Predictions of a model fitted to DFT for known or invented materials (not simulated directly):

ML-hybrid DFT (HSE06) gives Cd(H₂PO₂)₂ (cadmium hypophosphite) [Pmma] an ε∞ of 2.58.